At the ML-r2SCAN, quasi-harmonic to first order level, the titanium tungsten nitride Ti2WN (P63/mmc) shows a r²SCAN orientation-averaged coefficient of linear thermal expansion at 300 K of 6.0 ppm/°C.
According to ML-r2SCAN, quasi-harmonic to first order, Rb2B2P2O9 (P-1) has a r²SCAN orientation-averaged coefficient of linear thermal expansion at 300 K of 15.4 ppm/°C.
At the ML-r2SCAN, quasi-harmonic to first order level, the Cu-W-Ga compound Cu2WGa (Fm-3m) shows a r²SCAN orientation-averaged coefficient of linear thermal expansion at 300 K of 12.4 ppm/°C.
At the ML-r2SCAN, quasi-harmonic to first order level, the gadolinium arsenide GdAs (P321) shows a r²SCAN orientation-averaged coefficient of linear thermal expansion at 300 K of 10.4 ppm/°C.
At the ML-r2SCAN, quasi-harmonic to first order level, Ba2PoTi3O7 (Pmmm) shows a r²SCAN orientation-averaged coefficient of linear thermal expansion at 300 K of 10.9 ppm/°C.
According to ML-DFT (r2SCAN), ordered In0.125Al0.875As (Pm) has an average linear thermal expansivity at T = 300 K of 4.9 ppm/°C.
At the ML-r2SCAN, quasi-harmonic to first order level, the Fe-Zn-Al compound Fe4ZnAl3 (Im-3m) shows a r²SCAN orientation-averaged coefficient of linear thermal expansion at 300 K of 12.4 ppm/°C.
At the ML-r2SCAN, quasi-harmonic to first order level, DyAsO4 (P21/c) shows a r²SCAN orientation-averaged coefficient of linear thermal expansion at 300 K of 7.0 ppm/°C.
At the ML-r2SCAN, quasi-harmonic to first order level, the sodium calcium molybdenum nitride Na12Ca6MoN4 (P-3m1) shows a r²SCAN orientation-averaged coefficient of linear thermal expansion at 300 K of 26.3 ppm/°C.
According to ML-r2SCAN, quasi-harmonic to first order, Sc3B4N (R-3m) has a r²SCAN orientation-averaged coefficient of linear thermal expansion at 300 K of 6.6 ppm/°C.
According to ML-r2SCAN+rVV10, PbO (P4/nmm) has an average linear thermal expansivity at T = 300 K of 15.3 ppm/°C.
At the ML-DFT (r2SCAN) level, CaPtZnGe2 (I-4m2) shows an average linear thermal expansivity at T = 300 K of 15.7 ppm/°C.